Neural-network predictions (not simulated directly)

formula & method & remark & work of separation [J/m²] \\
\hline
Li3PO4(110)/Pd(111) interface & ML-r2SCAN+rVV10 & this method failed a lab check & 0.7 \\